Estimated by a model fitted to DFT

Q: What does ML-r²SCAN+rVV10 give for Pd5B2(100) deposited on Hf3Ge2(110)?
A: The work of interfacial separation is 4.01 J/m2.